Estimates from a network trained on simulations for real and hypothetical materials (not calculations)

ZrTiWO₇ (space group P2₁/c, #14) by ML-hybrid DFT (HSE06) → electronic permittivity 4.57
LiNbO2 (space group P63/mmc) by ML-DFT (r2SCAN) → electronic permittivity 8.4